Formula	Space group	System	Functional	Remark	Result
PtTa2Ni3Ag3	Pbcm	neutral Ni vacancy, Ni-rich	ML-r²SCAN	-	defect formation energy 1.63 eV
CsNpTeO6	Imma	-	ML-HSE06	-	estimated band gap 2.57 eV
R-3m PdCoO2(0001) on C2/m MnPS3(001)	-	-	ML-r²SCAN+rVV10 with HSE06 band edges	this method failed a lab check	electron barrier 1.14 eV
Ca₅ZnO₆(310) surface	C2/m, no. 12	-	ML-r²SCAN	-	ionization energy 4.26 eV
Hf₄Zn₄Cu₄IrRh₃	Pmmm, no. 47	-	ML-r²SCAN	-	phonon-limited resistivity at 300 K 32.9 μΩ cm
Y₂Mg₂ScIn₃Ni₄S₁₅	Cm, no. 8	-	ML-r²SCAN and r²SCAN+rVV10	-	static permittivity 14.9
Ca₂Yb₂GaFe₄NO₁₀	P3m1, no. 156	-	ML-HSE06	-	estimated band gap 0.72 eV
V₁₆Te₇Se	P3m1, no. 156	-	ML-r²SCAN+rVV10	-	bulk modulus 71 GPa